Machine-learning estimates, not calculations

{"compound": "bixbyite In2O3", "system": "C_In-Ge_In pair", "method": "ML-HSE06", "remark": "shallow levels aren't counted", "position of the +3/+2 level above the VBM [eV]": 0.28}
{"compound": "beta-Ga2O3", "space_group": "C2/m, no. 12", "system": "complex of an interstitial vanadium atom and an interstitial lithium atom", "method": "ML-HSE06", "association energy (isolated defects minus complex) for neutral defects [eV]": 0.26}
{"compound": "bulk hexagonal BN", "system": "B on the N site paired with a Cd_B substitution", "method": "ML-predicted HSE06", "neutral complex dissociation energy [eV]": 2.74}
{"compound": "2H-WSe2", "system": "Na on W's site next to interstitial Cl", "method": "surrogate HSE06", "binding energy (positive if they attract) (Na_W(-1) + Cl_i(+1) → Na_W–Cl_i(0)) [eV]": 1.65}
{"compound": "monoclinic ZrO2", "system": "1NN complex of a single Zn atom replacing Zr with an interstitial Mn atom", "method": "surrogate HSE06", "binding energy (positive if they attract) (Zn_Zr(-2) + Mn_i(+4) → Zn_Zr–Mn_i(+2)) [eV]": 2.99}
{"compound": "In0.5Ga0.5As, with In and Ga in alternate (001) planes (the real alloy is mostly random)", "system": "mobile interstitial Zn in the 0 charge state", "method": "ML-predicted HSE06", "long-range migration barrier [eV]": 0.64}
{"compound": "2H-AlN", "system": "single C atom replacing Al immediately neighbouring Zr substituting for Al", "method": "ML-estimated HSE06", "remark": "shallow levels aren't counted", "transition level above valence band (0/-1) [eV]": 4.44}
{"compound": "diamond (C)", "system": "complex of a Sb atom occupying a C site and a C vacancy", "method": "ML-predicted HSE06", "binding energy associated with Sb_C(+1) + v_C(-1) → Sb_C–v_C(0) [eV]": 9.06}